All results below come from a machine-learned surrogate that estimates what the named method would give; none is a calculation or measurement. Some random noise has been added.

Using estimated r2SCAN+rVV10, we find that the relaxed separation energy per unit area for Cr(110) in contact with Y2SiO5(001) across an interface containing an amount of F equivalent to 0.12 ML (remark: this method failed a lab check: a work of adhesion's change between two substrates) is about 1.4 J/m2.
Property: work of separation; system: the TiN(001)/Al-terminated V2AlC(0001) interface after the addition of S at an areal density of 3.5 nm^-2 (remark: not checked against measurements); estimated DFT (r2SCAN) value: 0.4 J/m2.
We consider a film of Pt(111) on PdCoO2(01-12) with 1.1e15 atoms/cm² of Cl at the interface (remark: this method has passed no lab check, and failed one on pairs that react), for which the estimated r2SCAN+rVV10 work of separation (relaxed separated slabs minus the joined interface, per unit area, with the impurity on its preferred side) is about 1.1 J/m2.
The estimated DFT (r2SCAN) value of the relaxed separation work for the Ag(111)/La2SiO5(-101) boundary decorated with a sheet density of 7.6e14 Cl atoms per cm² (remark: not checked against measurements) is 0.4 J/m2.
For the interfacial work of separation for the Cr(110)/ZrN(110) junction incorporating S impurities at 1.1e15 cm⁻² (remark: not checked against measurements), the estimated DFT (r2SCAN) value is 1.7 J/m2.
Question: For a film of Zr(0001) on Ti-terminated TiB2(0001) with Ti at 13.6 atoms per nm² at the interface (remark: this method has passed no lab check, and failed one on pairs that react), what is the separation energy per unit area (after relaxation, impurity kept on the side that minimizes the energy) in estimated r2SCAN+rVV10? Answer: about 4.2 J/m2.
Within estimated DFT (r2SCAN), the work of adhesion (energy per area to part the interface into relaxed surfaces, leaving the impurity where the energy is lower) for Pb(001) bonded to YF3(001) with 1.4e15 atoms/cm² of Mn in between (remark: not checked against measurements) comes to about 0.6 J/m2.
Based on estimated DFT (r2SCAN), the work of adhesion (energy per area to part the interface into relaxed surfaces, leaving the impurity where the energy is lower) for a layer of CuZn(110) on a substrate of Sr2TiO4(001) with N at 0.75 monolayer coverage sandwiched between them (remark: not checked against measurements) is estimated at about 0.15 J/m2.
The estimated DFT (r2SCAN) functional places the relaxed separation work (lower of the values for leaving the impurity on the film or on the substrate) for the Tl(0001)-on-TaN-terminated ε-TaN-type TaN(11-21) interface carrying F at 1.20 monolayer coverage (remark: not checked against measurements) at about 0.4 J/m2.
For Y(0001) on Mo-terminated Mo2B(001) with H at an areal density of 3.3 nm^-2 trapped beneath the film (remark: this method has passed no lab check, and failed one on pairs that react), the relaxed separation work (lower of the values for leaving the impurity on the film or on the substrate) expected from estimated r2SCAN+rVV10 is 3.1 J/m2.
Q: What is the estimated r2SCAN+rVV10 relaxed work of separation (impurity left on the energetically preferred surface) for the Al(111)/β-silicon nitride-type Si3N4(10-10) interface with 0.43 ML of Mn (remark: this method failed its lab check)? A: 2.7 J/m2.
